Source of all values: a machine-learned model estimating the named method's output, not calculations or measurements. Some random noise has been added.

The table lists the surrogate HSE defect-pair binding energy (all species neutral, positive for attraction) for a pair of adjacent defects in ML MoS2 comprising Ba at a site normally held by Mo and a vacancy on the S sublattice as about 3.9 eV.
The pair stabilization energy (energy saved by combining two neutral defects into a neutral complex) for ML WSe2 containing substitutional Te on the Se site and P on the Se sublattice as nearest neighbours, according to surrogate HSE, is 0.4 eV.
Surrogate HSE binding energy (positive if they attract) (between neutral defects) for a P dopant on a Cd site paired with a Cu interstitial in cadmium telluride: 1.5 eV.
For reference, the surrogate HSE association energy (> 0 is attractive) for neutral pair from neutral constituents for a pair made of a vacant S site and N at an interstitial site in molybdenite (molybdenum disulfide) (P6<sub>3</sub>/mmc, No. 194) is 4.2 eV.
Within surrogate HSE, the pairing energy (neutral pair from neutral constituents, energy released on pairing) for a defect pair of Nb replacing In and an As vacancy in CuAu-I ordered InGaAs2 (P-4m2, #115, an ordered alloy) comes to about 0.19 eV.
Checked the surrogate HSE complex binding energy (isolated defects minus complex) for neutral defects for Re(Ga)–Zn(i) in AsGa and got 0.56 eV.
In this work, the binding energy (positive if they attract) (between neutral defects) for a defect pair of C on the Si site and Ta on the Si site in beta-Si$_{3}$N$_{4}$ at the surrogate HSE level is 1.2 eV.
The surrogate HSE prediction for the binding energy of the complex (positive means attraction) for neutral pair from neutral constituents of Sb on O's site next to interstitial N in α-Al2O3 (R-3c) is about 4.6 eV.
At the surrogate HSE level, the pairing energy (positive if bound) for neutral pair from neutral constituents for a Re-on-Sc substitution adjacent to an O monovacancy in C-type Sc2O3 is 0.2 eV.
The entry for an Ag-on-Al substitution next to a N-on-O substitution in θ-Al2O3 (C2/m) records the surrogate HSE complex binding energy (energy cost of separating the pair) for neutral defects as 1.47 eV.
System: As_{O}-W_{i} in tetragonal OSn; functional: surrogate HSE; binding energy Eb for neutral pair from neutral constituents (isolated defects minus complex): 0.6 eV.
Checked the surrogate HSE binding energy Eb for neutral defects (energy released on pairing) for the Sn–Nb complex (Sn_Zr–Nbᵢ) in zircon (ZrSiO₄) and got 2.0 eV.
Question: For a complex of a substitutional cobalt impurity at the silicon site and a substitutional fluorine impurity at the carbon site in zinc-blende SiC, what is the association energy for neutral pair from neutral constituents (positive = bound) in surrogate HSE? Answer: about 2.7 eV.
As for a defect pair in ML MoSe2 with a single Bi atom replacing Se next to the Te_Se substitutional defect (remark: all defects neutral), the binding energy with surrogate HSE comes out at 0.3 eV.
What does surrogate HSE give for the complex binding energy (positive if bound) for neutral pair from neutral constituents of a Ti_i-H_i pair in zircon-type ZrSiO4? about 0.9 eV.
